Approximate values: calculated results with some random noise added.

If you need the electron barrier from GaAs into Al0.25Ga0.75As for the Al0.25Ga0.75As/GaAs(001) interface, approximate hybrid DFT (HSE06) gives 0.15 eV.
Entry for a bilayer with SiH on top of Cu2WS4: approximate r2SCAN+rVV10 with HSE06 band edges electron barrier from Cu2WS4 into SiH = about 1.15 eV.
The value we adopt for the approximate r2SCAN+rVV10 with HSE06 band edges barrier height Φ_Bp of R-3m As(0001) on P63/mmc WS2(0001) (remark: this method failed a lab check: a barrier's change between two metals on one substrate) is about 0.88 eV.
System: the RuZr–amorphous SiO2 interface (remark: a learned potential made the glass); functional: approximate DFT (r2SCAN); work of adhesion W_ad for rigid separation: about 2.9 J m⁻².
The short answer is that the approximate DFT (r2SCAN) minimum segregation energy for the Y impurity in Ir at T = 450 K is -2.08 eV.
The approximate DFT (r2SCAN) result for the highest TS energy among impurity hops of migration of the Be(Zn)–Vac(Zn) pair in ZnTe (-2 charge state) is 1.9 eV.
Applied to GaAs on Ge(110) with Sn incorporated on Ge sites at the interface (1.46×10¹⁴ per cm²), approximate DFT (r2SCAN) gives the impurity energy at the interface relative to the Ge interior as -0.03 eV.
For the P(Si)–N(O) pair in HfSiO4 (I41/amd), approximate DFT (r2SCAN) gives the lowest energy found relative to the nearest-neighbour configuration for defects 3.3 Å apart in charge state 0 as 1.0 eV.
This section concerns the Ge/Si(111) heterostructure with an interfacial Ge or Si atom replaced by Pb (1.95×10¹⁴ per cm²), whose impurity energy at the interface relative to the Ge interior in approximate hybrid DFT (HSE06) is about -0.1 eV.
Entry for the H(i)–Vac(O) pair in theta-Al2O3 (remark: the atom fills the vacancy): approximate hybrid DFT (HSE06) metastable trap depth E_c − E_t (+1/0) = about 1.46 eV.
Approximate PBE0 | the Si(Hf)–Nb(Hf) pair in monoclinic HfO2 (P21/c) | trap level E_t − E_v (0/-1) | 4.38 eV
Approximate DFT (r2SCAN) | migration of the Mo(Ta)–Vac(Ta) pair in WC-type TaN | migration energy in the (0 0 1) plane | 3.60 eV
The approximate DFT (r2SCAN) functional places the 3D migration energy barrier E_m for Ar(i) migration in MgO (neutral) at about 0.81 eV.
This section concerns WSi2N4 on In2Se3-oct, whose electron barrier from In2Se3-oct into WSi2N4 in approximate r2SCAN+rVV10 with HSE06 band edges is about 2.47 eV.
